To the reader: each result here is what a machine-learned model estimates the named functional would give, not a calculation or measurement. Some random noise has been added.

If surrogate r²SCAN is used for interstitial Nb at an interface site in the Zr$_2$Si/Si(111) stack (remark: an idealized interface), the resulting interfacial segregation energy is -1.96 eV.
Our surrogate HSE06 estimate of the total neutral-cluster binding energy for the SiN2V cluster in Ge (germanium) is 3.35 eV.
For Zr at an interstitial site at the interface of Ta$_2$C on Si(001) (remark: an idealized interface), the interface segregation energy (lowest-energy interface site minus semiconductor bulk site) at the surrogate r²SCAN level of theory is -2.3 eV.
If you need the binding energy (positive if they attract) (between neutral defects) for a Ni$_{\mathrm{i}}$-Sb$_{\mathrm{O}}$ pair in antiferrodistortive STO, surrogate HSE06 gives 2.28 eV.
The surrogate HSE06 value of the complex binding energy (energy cost of separating the pair) for neutral pair from neutral constituents for interstitial B paired with interstitial Ni in theta-Al2O3 is about 1.9 eV.
What does surrogate r²SCAN give for the relaxed separation work (lower of the values for leaving the impurity on the film or on the substrate) of the Mo(110)-on-V-terminated SrVO$_3$(001) (cubic perovskite structure) interface carrying N at an areal density of 9.1 nm^-2 (remark: not checked against measurements)? 0.88 J m⁻².
The surrogate r²SCAN functional places the segregation energy (best interface site versus semiconductor bulk, negative values favour pile-up) for Bi on the Si sublattice at the interface that Si(111) forms with Nb$_3$Ir (remark: an idealized interface) at -0.54 eV.
The surrogate HSE06 result for the binding energy (positive if they attract) (between neutral defects) of P on O's site next to interstitial S in rutile SnO2 (P42/mnm) is 3.09 eV.
The surrogate r²SCAN value of the energy of segregation (dopant at the optimal interface site minus dopant in the semiconductor) for interstitial S at the interface of Si(111) with an overlayer of WB$_2$ (remark: an idealized interface) is about -2.7 eV.
Modelling interstitial Sc at the buried interface of BeAu-covered Si(111) (remark: an idealized interface) with surrogate r²SCAN, one finds that the interfacial segregation energy (energy at the preferred interface site, taking the semiconductor interior as zero) is about -0.97 eV.
As for substitutional Nb on the Mo site adjacent to La at a site normally held by Mo in 1L MoS$_2$, the pair stabilization energy (energy saved by combining two neutral defects into a neutral complex) with surrogate HSE06 comes out at 0.56 eV.
Within surrogate r²SCAN, the interface segregation energy (lowest-energy interface site minus semiconductor bulk site) for an interstitial vanadium atom located at the Si(001)/RuZn$_3$ boundary (remark: an idealized interface) comes to -2.24 eV.
We report the surrogate r2SCAN+rVV10 relaxed separation energy per unit area for NiAl(110) on N-terminated TaN(10-12) (tungsten carbide structure) with a sheet density of 7.3e14 Cl atoms per cm² trapped beneath the film (remark: this method has passed no lab check, and failed one on pairs that react) as about 0.9 J m⁻².
At the surrogate r²SCAN level, the energy of segregation (dopant at the optimal interface site minus dopant in the semiconductor) for one O atom in an interstitial position located at the Si(111)/Ti$_3$Pt$_5$ boundary (remark: an idealized interface) is -0.3 eV.
Note on Mn_i–N_i in 2H-tungsten disulfide (#194): pair binding energy (> 0 is attractive) for neutral pair from neutral constituents with surrogate HSE06 is 1.6 eV.
The predicted capture energy (drop in energy on adding one neutral interstitial to the neutral cluster) for a single PV defect in diamond-cubic Ge (Fd-3m) after capturing the Fe interstitial, using surrogate HSE06, is about 3.9 eV.
For reference, the surrogate HSE06 binding energy (positive if they attract) (between neutral defects) for Hf on Zn's site next to Re on Zn's site in zinc-blende ZnS (F-43m) is 1.6 eV.
The segregation energy per dopant atom obtained with surrogate r²SCAN for one H atom in an interstitial position at the C$_{49}$-TiSi$_2$ (C49)/Ge(001) interface (remark: an idealized interface) is -1.7 eV.
